Surrogate-model predictions

Al on Si's site next to Ge on Si's site in 3C-SiC in F-43m was studied in ML-estimated HSE06, where its binding energy (EF at the VBM, energy cost of separating the pair) equals -0.05 eV. The beryllium–copper complex (Be(Hf)–Cu(i)) in monoclinic hafnium oxide in P2_1/c was studied in estimated HSE06 (remark: shallow levels aren't counted), where its E(2+/+) - E_VBM equals 0.55 eV. Within estimated HSE06, the carbon–hafnium complex (CZr–HfZr) in monoclinic zirconia in P2_1/c is found to have a binding energy (C(Zr) (q = -4) + Hf(Zr) (q = 0) ⇌ (C(Zr)–Hf(Zr)) (q = -4), energy cost of separating the pair) of 0.13 eV. The copper–potassium complex (Cu(Al)–K(i)) in θ-alumina in C2/m was studied in surrogate HSE06, where its binding energy (Cu(Al) (q = 0) + K(i) (q = +1) ⇌ (Cu(Al)–K(i)) (q = +1), energy cost of separating the pair) equals 0.49 eV. Se on Si's site next to interstitial Fe in diamond cubic Si in Fd-3m was studied in ML-estimated HSE06, where its binding energy (EF at the CBM, energy cost of separating the pair) equals 0.57 eV. Sc migration by the interstitial mechanism in AlN in P63mc (wurtzite, charge +3) was studied in estimated r2SCAN, where its migration barrier equals 1.73 eV. The aluminum–molybdenum complex (AlGa–MoGa) in gallium nitride (GaN) was studied in ML-HSE06, where its binding energy (Al(Ga) (q = 0) + Mo(Ga) (q = +3) ⇌ (Al(Ga)–Mo(Ga)) (q = +3), energy cost of separating the pair) equals -0.16 eV. Within estimated HSE06, the sodium–zirconium complex (NaGa–ZrGa) in beta-gallium oxide is found to have a binding energy (EF at the CBM, energy cost of separating the pair) of 1.02 eV. Within surrogate HSE06, Ge on Ti's site next to interstitial H in anatase TiO2 in I41/amd is found to have a binding energy (neutral defects, energy cost of separating the pair) of 0.1 eV. Al on Si's site next to Li on Si's site in α-quartz SiO2 in P3221 was studied in estimated HSE06, where its binding energy (Al(Si) (q = -1) + Li(Si) (q = -1) ⇌ (Al(Si)–Li(Si)) (q = -2), energy cost of separating the pair) equals 0.04 eV. Within surrogate HSE06, Be on Zr's site next to Cu on Hf's site in HfZrO4 in Pc (an ordered alloy) is found to have a binding energy (Be(Zr) (q = -2) + Cu(Hf) (q = -1) ⇌ (Be(Zr)–Cu(Hf)) (q = -3), energy cost of separating the pair) of 0.55 eV. Within estimated HSE06, the phosphorus–scandium complex (PSi–ScSi) in β-silicon nitride in P6_3/m is found to have a binding energy (P(Si) (q = -1) + Sc(Si) (q = -1) ⇌ (P(Si)–Sc(Si)) (q = -2), energy cost of separating the pair) of -0.02 eV. Within ML-estimated HSE06, the molybdenum–zirconium complex (MoIn–ZrIn) in indium phosphide (InP) (remark: shallow levels aren't counted) is found to have an E(2+/+) - E_VBM of 0.85 eV.